Predictions of a model fitted to DFT for materials that may not exist

Within ML-r²SCAN, ordered KAs$_{0.5}$Sb$_{0.5}$ in P2$_{1}$2$_{1}$2$_{1}$, #19 (temperature: 300) is found to have a r2SCAN-BTE orientationally averaged lattice thermal conductivity at 300 K in the isotopically pure limit of 0.56 W m-1 K-1.